ML-r2SCAN with HSE06 band edges gives Cd on Al's site in Al2TiO5 (Cmcm) (in the growth that favours it most) (remark: further charges may be stable) a formation energy with Fermi level in mid gap of 2.11 eV.

ML-r2SCAN+rVV10 with HSE06 band edges predicts that a magnesium antisite on the barium site in tetragonal MgBaTe₂ (magnesium barium telluride) (No. 122) (growth conditions giving the lowest defect formation energy) (remark: further charges may be stable) has a formation energy with Fermi level in mid gap of 0.72 eV.

an ML model of the study of a defect (r2SCAN, against HSE06's band edges) gives V on Ge's site in FeGeS2 (C222) (remark: further charges may be stable) a defect's formation energy in mid-gap, under the growth that favours it of 1.60 eV.

ML-r2SCAN with HSE06 band edges gives sulfur replacing nitrogen in tetragonal SrBe₂N₂ (strontium beryllium nitride) (No. 140) (growth conditions giving the lowest defect formation energy) (remark: further charges may be stable) a formation energy with Fermi level in mid gap of 2.37 eV.

ML-r2SCAN+rVV10 with HSE06 band edges gives nitrogen replacing sulfur in monoclinic Cs₄Te₃SeS₂ (No. 6) (growth conditions giving the lowest defect formation energy) (remark: further charges may be stable) a formation energy with Fermi level in mid gap of 3.65 eV.

ML-r2SCAN with HSE06 band edges gives Cl on S's site in BaRh2Ge4S6 (Pbca) (in the growth that favours it most) (remark: further charges may be stable) a formation energy with Fermi level in mid gap of 0.81 eV.

ML-r2SCAN with HSE06 band edges gives interstitial Ag in Li3BO3 (P21/c) (in the growth that favours it most) (remark: further charges may be stable) a formation energy with Fermi level in mid gap of 3.80 eV.

ML-r2SCAN+rVV10 with HSE06 band edges predicts that a native terbium interstitial in tetragonal TlTbTe₄ (thallium terbium telluride) (No. 125) (growth conditions giving the lowest defect formation energy) (remark: further charges may be stable) has a formation energy with Fermi level in mid gap of 2.96 eV.

ML-r2SCAN with HSE06 band edges predicts that nitrogen replacing sulfur in orthorhombic CuHg₂InS₄ (copper mercury indium sulfide) (No. 31) (growth conditions giving the lowest defect formation energy) (remark: further charges may be stable) has a formation energy with Fermi level in mid gap of 3.71 eV.

ML-r2SCAN+rVV10 with HSE06 band edges predicts that gadolinium replacing strontium in orthorhombic Sr₃AlP₃ (strontium aluminum phosphide) (No. 64) (growth conditions giving the lowest defect formation energy) (remark: further charges may be stable) has a formation energy with Fermi level in mid gap of 0.18 eV.

ML-r2SCAN with HSE06 band edges gives fluorine replacing oxygen in orthorhombic Tm₃B₅O₁₂ (No. 53) (growth conditions giving the lowest defect formation energy) (remark: further charges may be stable) a formation energy with Fermi level in mid gap of 0.42 eV.

ML-r2SCAN with HSE06 band edges gives a native arsenic interstitial in triclinic Al₉As₈N (No. 1) (growth conditions giving the lowest defect formation energy) (remark: further charges may be stable) a formation energy with Fermi level in mid gap of 2.92 eV.

ML-r2SCAN with HSE06 band edges gives interstitial Tl in TlAgSeO4 (I-4) (in the growth that favours it most) (remark: further charges may be stable) a formation energy with Fermi level in mid gap of 1.47 eV.

ML-r2SCAN with HSE06 band edges gives the selenium vacancy in monoclinic Na₂CdGeSe₃S (No. 8) (growth conditions giving the lowest defect formation energy) (remark: further charges may be stable) a formation energy with Fermi level in mid gap of 1.40 eV.

ML-r2SCAN+rVV10 with HSE06 band edges predicts that the aluminum vacancy in hexagonal CaAl₂P₂ (calcium aluminum phosphide) (No. 194) (growth conditions giving the lowest defect formation energy) (remark: further charges may be stable) has a formation energy with Fermi level in mid gap of 1.93 eV.

an ML model of the study of a defect (r2SCAN, against HSE06's band edges, with one trapped carrier's self-interaction removed) predicts that hydrogen in an interstitial position in rhombohedral Ba₃Sn₂Te₆ (barium tin telluride) (No. 167) (remark: further charges may be stable) has a defect's formation energy in mid-gap, under the growth that favours it of 1.40 eV.

ML-r2SCAN with HSE06 band edges predicts that hydrogen in an interstitial position in rhombohedral HfV₃O₆ (hafnium vanadium oxide) (No. 146) (growth conditions giving the lowest defect formation energy) (remark: further charges may be stable) has a formation energy with Fermi level in mid gap of 1.13 eV.

an ML model of the study of a defect (r2SCAN, against HSE06's band edges) predicts that oxygen in an interstitial position in cubic CdHg₃Se₄ (cadmium mercury selenide) (No. 215) (remark: further charges may be stable) has a defect's formation energy in mid-gap, under the growth that favours it of 1.46 eV.

ML-r2SCAN+rVV10 with HSE06 band edges predicts that the indium vacancy in orthorhombic BaIn₂Te₄ (barium indium telluride) (No. 70) (growth conditions giving the lowest defect formation energy) (remark: further charges may be stable) has a formation energy with Fermi level in mid gap of 1.68 eV.

ML-r2SCAN with HSE06 band edges gives palladium in an interstitial position in cubic elemental silicon (No. 227) (growth conditions giving the lowest defect formation energy) (remark: further charges may be stable) a formation energy with Fermi level in mid gap of 1.95 eV.

ML-r2SCAN+rVV10 with HSE06 band edges predicts that iron replacing indium in orthorhombic Na₂LiInAs₂ (sodium lithium indium arsenide) (No. 64) (growth conditions giving the lowest defect formation energy) (remark: further charges may be stable) has a formation energy with Fermi level in mid gap of 0.50 eV.

ML-r2SCAN with HSE06 band edges gives interstitial V in Gd4VAs3O16 (Ia-3d) (in the growth that favours it most) (remark: further charges may be stable) a formation energy with Fermi level in mid gap of 2.46 eV.

ML-r2SCAN+rVV10 with HSE06 band edges predicts that a gold antisite on the scandium site in cubic Sc₃Au₃S₄ (scandium gold sulfide) (No. 220) (growth conditions giving the lowest defect formation energy) (remark: further charges may be stable) has a formation energy with Fermi level in mid gap of 0.73 eV.

ML-r2SCAN+rVV10 with HSE06 band edges gives iodine replacing tellurium in cubic lead monotelluride (No. 225) (growth conditions giving the lowest defect formation energy) (remark: further charges may be stable) a formation energy with Fermi level in mid gap of 0.03 eV.

ML-r2SCAN+rVV10 with HSE06 band edges gives the sulfur vacancy in monoclinic SrCa₅S₆ (strontium calcium sulfide) (No. 12) (growth conditions giving the lowest defect formation energy) (remark: further charges may be stable) a formation energy with Fermi level in mid gap of -0.54 eV.

ML-r2SCAN with HSE06 band edges predicts that hydrogen in an interstitial position in orthorhombic RaNb₂O₆ (radium niobium oxide) (No. 20) (growth conditions giving the lowest defect formation energy) (remark: further charges may be stable) has a formation energy with Fermi level in mid gap of -0.38 eV.

ML-r2SCAN with HSE06 band edges gives Ti on Ca's site in CaCN2 (R-3m) (in the growth that favours it most) (remark: further charges may be stable) a formation energy with Fermi level in mid gap of 2.46 eV.

ML-r2SCAN with HSE06 band edges predicts that tungsten replacing zinc in monoclinic Zn₂OSe (No. 4) (growth conditions giving the lowest defect formation energy) (remark: further charges may be stable) has a formation energy with Fermi level in mid gap of 2.92 eV.

an ML model of the study of a defect (r2SCAN+rVV10, against HSE06's band edges) predicts that chlorine in an interstitial position in tetragonal AgIn₃Sb₂Te₂ (No. 115) (remark: further charges may be stable) has a defect's formation energy in mid-gap, under the growth that favours it of 1.75 eV.

ML-r2SCAN with HSE06 band edges predicts that N on S's site in Ag2CdSiS4 (Pmn21) (in the growth that favours it most) (remark: further charges may be stable) has a formation energy with Fermi level in mid gap of 2.51 eV.

ML-r2SCAN+rVV10 with HSE06 band edges predicts that Hf on Zn's site in MgZnSe2 (P-4m2) (in the growth that favours it most) (remark: further charges may be stable) has a formation energy with Fermi level in mid gap of 1.13 eV.

ML-r2SCAN with HSE06 band edges gives C on O's site in Bi2Te2O5(TeO3)2 (P21/c) (in the growth that favours it most) (remark: further charges may be stable) a formation energy with Fermi level in mid gap of 4.89 eV.